Surrogate-model predictions for known or invented materials (not simulated directly)

ML-r2SCAN meta-GGA gives Si22In19Se59 glass (remark: a learned potential made the glass) a static dielectric constant ε0 of 11.1.

ML-r2SCAN meta-GGA gives Ge35Se53Te12 glass (remark: a learned potential made the glass) a static dielectric constant ε0 of 11.5.

ML-r2SCAN meta-GGA gives Ge27S51Te22 glass (remark: a learned potential made the glass) a static dielectric constant ε0 of 9.0.

ML-r2SCAN meta-GGA predicts that amorphous Ge9S78Te8Se5 (remark: a learned potential made the glass) has a static dielectric constant ε0 of 6.56.

ML-r2SCAN meta-GGA predicts that 31.9Ta2O5-43.1ZrO2-18.1HfO2-6.9Lu2O3 glass (mol%) (remark: a learned potential made the glass) has a static dielectric constant ε0 of 19.7.

ML-r2SCAN meta-GGA predicts that amorphous La49Cr38Cu8Si5 oxide (remark: a learned potential made the glass) has a static dielectric constant ε0 of 17.5.

ML-r2SCAN meta-GGA gives Ti32H29Si21N18 glass (2.686 g/cc) (remark: a learned potential made the glass) a static dielectric constant ε0 of 17.1.

ML-r2SCAN meta-GGA predicts that amorphous Ta85Zr15 oxide (remark: a learned potential made the glass) has a static dielectric constant ε0 of 19.6.